crystal	symmetry	system	theory	remark	result
SrCaS2	I41/amd	-	ML-r2SCAN	-	me* 0.43 m₀
La6CS5	C2/m	(10-7) surface	ML-r2SCAN	-	work function Φ 2.02 eV
Sr2ZrO4	Pbam	Ga on Zr's site	ML-r2SCAN with HSE06 band edges	further charges may be stable	(0/1-) level relative to the valence band maximum 1.27 eV
Al3Rh3Ga8	Immm	-	ML-r2SCAN	-	ρ(300 K) 49 uOhm cm
VTa8	I4/mmm	(101) surface	ML-r2SCAN	-	work function Φ 3.95 eV
monolayer h-BN/nickel(111) interface	-	-	ML-r2SCAN+rVV10 with HSE06 band edges	this method failed a lab check	Schottky barrier to the conduction band 2.07 eV
Sn2NiBaP4O16	P-3m1, #164	-	ML-r2SCAN	-	bulk modulus 84 GPa
Li4TaAs3O12	R-3	-	ML-r2SCAN	-	bulk modulus 71 GPa
FeCoSn2	P21	(20-1) surface	ML-r2SCAN	-	surface energy per unit area 0.82 J/m²
YCa7B3Se7O34	Cmcm, #63	at 300 K	ML-r2SCAN	-	lattice thermal conductivity κ_pure of isotopically pure material 2.06 W m-1 K-1
Bi2OS2(001) on top of tetragonal hafnium oxide (100)	-	-	ML-r2SCAN+rVV10 with HSE06 band edges	-	VBM of Bi2OS2 relative to HfO2 1.81 eV
ZrPt(11-20) surface	P-6m2, #187	-	ML-LDA	-	work function Φ 4.12 eV
LiNd2N3	Immm, #71	-	ML-r2SCAN	-	bulk modulus 118 GPa
HgCr3MnS8	R-3, #148	-	ML-r2SCAN	-	plasma frequency ωp 1.04 eV
Ni8Mg7Li16F	Pmc21, #26	-	ML-r2SCAN	-	ρ(300 K) 17.1 uOhm cm
LiCe2	P-6m2, #187	-	ML-r2SCAN	-	shear modulus G 16.1 GPa
monolayer tungsten disulfide/nickel ditelluride interface	-	-	ML-r2SCAN+rVV10 with HSE06 band edges	this method failed a lab check	Schottky barrier to the conduction band 0.84 eV
a-Si–Ta–La–O (22.9 at.% Si, 6.9 at.% Ta, 2.9 at.% La and 67.3 at.% O)	-	-	an ML model of a learned potential	-	density 3.59 g/cm3
PdNi2O4(111) surface	Cmmm, #65	from the bulk band edges	ML-HSE06	-	ionization potential 6.97 eV
GaAsO4·H2O(20-1) surface	C2/c, #15	from the bulk band edges	ML-HSE06	-	ionization potential 9.43 eV
MgHgS2(101) surface	P-4m2, #115	-	ML-r2SCAN+rVV10	-	ionization potential 6.27 eV
In2Al4Ba3Te12	R3m, #160	-	ML-r2SCAN and r2SCAN+rVV10	-	high-frequency dielectric constant ε∞ 6.98
Ni15IrZn4	P4/mmm	-	ML-r2SCAN	-	heat of formation -0.09 eV atom⁻¹
Zr4ScC4(110) surface	I4/m, #87	-	an ML model of the study of adsorption in HSE06 (starting from r2SCAN's structures)	-	H adsorption energy (HSE06) -1.17 eV
ZnBaSbF7	P21/c, #14	-	ML-r2SCAN	-	effective hole mass 6.1 m₀
Mn2GeTaSe6(21-30) surface	P312, #149	-	ML-r2SCAN	-	surface energy per unit area 0.25 J/m²
amorphous SiO2/HfO2 with a mixed-oxide dipole layer (50% Ag, 50% Dy)	-	-	ML-r2SCAN	a learned potential made the glass; this method failed a lab check; the HfO2 is largely crystalline	ΔVth -0.835 V
Zn4Y3K(100) surface	I4/mmm, #139	-	ML-RPBE	-	RPBE adsorption energy of N -1.48 eV
Ir	Fm-3m, #225	single tin impurity atom	ML-r2SCAN	-	heat of solution with respect to the pure elemental solute 0.57 eV
F-doped Cu at 700 K	-	-	ML-r2SCAN	-	ΔG_seg at grain boundaries -0.92 eV
MgSe2O6F2	P-3, #147	at 300 K	ML-r2SCAN+rVV10	-	lattice thermal conductivity κ_pure of isotopically pure material 2.25 W m-1 K-1
HfCdN2	P3m1, #156	-	ML-r2SCAN+rVV10	-	bulk modulus 182 GPa